Estimated by a model fitted to DFT

## wurtzite GaN (space group P63mc), nearest-neighbor pair of a Cu interstitial and interstitial Be
estimated HSE06 results
binding energy (positive if they attract) (Be_i(+2) + Cu_i(-1) → Be_i–Cu_i(+1)): 1.92 eV